Provenance: each value below was estimated by a machine-learned model emulating the named method, and none was calculated or measured. Some random noise has been added.

Modelling a layer of Al(001) on a substrate of rhenium diboride-type ReB2(10-10) with 6.2e14 Zr atoms per square centimetre sandwiched between them (remark: this method has passed no lab check, and failed one on pairs that react) with ML-r2SCAN+rVV10, one finds that the relaxed work of separation (impurity left on the energetically preferred surface) is 3.8 J/m².
Going by ML-r2SCAN+rVV10, the separation energy per unit area (after relaxation, impurity kept on the side that minimizes the energy) for a film of Bi(0001) on wurtzite-type GaN(10-10) with B at a dose of 1.3e15 cm^-2 at the interface (remark: this method failed its lab check) should be about 0.9 J/m².
Within the ML-r²SCAN approximation, the bulk-to-interface transfer energy (dopant energy at the best interface site minus that in the semiconductor) for a single Cl interstitial at the interface of Si(110) with an overlayer of PtGe2 (CaCl2 type) (remark: an idealized interface) takes the value -4.4 eV.
Note on the Li_Si-Ru_i complex in zinc-blende SiGe (modeled as an ordered alloy): binding energy of the complex (positive if bound) for neutral pair from neutral constituents with ML-HSE is about 2.9 eV.
Property: binding energy (positive if they attract) (between neutral defects); system: the Br$_{\mathrm{Ge}}$–Ru$_{\mathrm{i}}$ center in zincblende SiGe (ordered alloy phase); ML-HSE value: 2.14 eV.
If you need the best-site segregation energy for the Cl_i defect at the Ge(110) face beneath a layer of GdSi (remark: an idealized interface), ML-r²SCAN gives -5.4 eV.
If ML-r²SCAN is used for C substituting for Si sitting between the Yb film and the Si(111) surface (remark: an idealized interface), the resulting dopant segregation energy (positive if the dopant prefers the semiconductor interior to every interface site) is -0.46 eV.
In the case of the Pd_Ge–Crᵢ center in Ge (germanium), the binding energy (positive if they attract) (between neutral defects) from ML-HSE is 1.8 eV.
The short answer is that the ML-HSE binding energy of the added interstitial for diamond cubic Si (Fd-3m) containing an interstitial Cu atom attached to a complex of one vacancy and one As on adjoining lattice sites (remark: all defects neutral) is 3.73 eV.
